monoclinic Ir$_3$AgGe$_4$ [Pm, no. 6]
functional: ML-DFT-r2SCAN
CIELAB lightness L*: 74

tetragonal Nb$_2$In$_4$Ir$_3$C$_3$ [P4/mmm, no. 123]
functional: ML-DFT-r2SCAN
predicted energy gap including spin-orbit interaction: 0.0 eV